Formula, Symmetry, Case, Method, Remark, Result
Cr1 Ge1 S3, "Pnma, #62", -, ML-r2SCAN+rVV10, -, net moment 0.031 μB/atom
Na2Ge2Se5, Pna21, -, ML-GW (G0W0 from r2SCAN), -, predicted band gap with spin-orbit coupling 3.04 eV
BSe, R3m, "F on Se's site, in the growth that favours it most", ML-r2SCAN with HSE06 band edges, further charges may be stable, formation energy with Fermi level at valence band top (charge +1) 2.65 eV
As3 C8 Hf3 Sc9 Sn3, "P4/nmm, #129", -, ML-r²SCAN, -, volume 16.3 Å³/atom